Output of a DFT surrogate for known or invented materials (not calculations)

crystal  symmetry  functional  predicted VBM–CBM gap [eV]
MgP4Si2Zn  Pc  ML-r2SCAN+rVV10  1.73
Mg3Mn3Pd15Sb3W  Fm-3m  ML-r2SCAN  0.00
AsBi3Cs3S10Sc  R-3m  ML-r2SCAN+rVV10  0.48
Al5IrLaRh  Imm2  ML-r2SCAN  0.00
Al3In2Ni4Zn  P-4m2  ML-r2SCAN  0.00
Ta5Nb5TeSe3  P4/mmm  ML-r2SCAN+rVV10  0.00
Nb7O8Sb8Ta  P41  ML-r2SCAN  0.00
MgCdAsCl  I212121  ML-r2SCAN+rVV10  1.54
Au4BaSr2  Immm  ML-r2SCAN  0.00
As2Nb2SSr  P63/mmc  ML-r2SCAN  0.00
Cd2F6H4RbTa  Pmn21  ML-r2SCAN+rVV10  3.61
NiPo11Zr10  C2/m  ML-r2SCAN  0.00
AsRuSe2  R3m  ML-r2SCAN  0.00
Na5NbO8U  P4/nmm  ML-r2SCAN  2.38
CuTe4Ti2  Fd-3m  ML-r2SCAN  0.00
BSn6Ti10  P-31m  ML-r2SCAN  0.00